Output of a DFT surrogate for known or invented materials

compound & space group & system & theory & remark & result \\
\hline
Sr3Ca3ZnSb4Pd & Pnma & neutral Sb vacancy, Sb-rich & ML-r2SCAN+rVV10 & - & E_form 3.42 eV \\
melt-quenched amorphous Ga–Ge–Si–Sb (11 at.% Ga, 28 at.% Ge, 16 at.% Si and 45 at.% Sb) & - & - & ML-r2SCAN+D3 & a learned potential made the glass & form. energy -0.08 eV/atom \\
I41/amd MoB(001)/Fm-3m HfO2(111) Schottky contact & - & - & ML-r2SCAN+rVV10 with HSE06 band edges & this method failed a lab check & electron injection barrier 2.05 eV \\
I4/mmm MoSi2(101)/Cmc21 Y3GaO6(110) Schottky contact & - & - & ML-r2SCAN+rVV10 with HSE06 band edges & this method failed a lab check & electron injection barrier 1.77 eV \\
Ni4Sn5 & P63/mmc & - & ML-r2SCAN+rVV10 & - & shear modulus μ 58 GPa \\
ordered GaSb0.25P0.75 & P-43m & phosphorus–antimony anti-site defect pair, charge: 0 & ML-r2SCAN+rVV10 & - & formation energy of a pair of neighbouring anti-site defects -0.31 eV \\
LaCo2Zn3 & P-31m & - & ML-r²SCAN & - & bulk elastic modulus 87 GPa \\
I-42d SiO2(100) on Pnnm FeP2(010) & - & - & ML-r2SCAN+rVV10 with HSE06 band edges & - & valence-band offset (SiO2 minus FeP2) -3.30 eV \\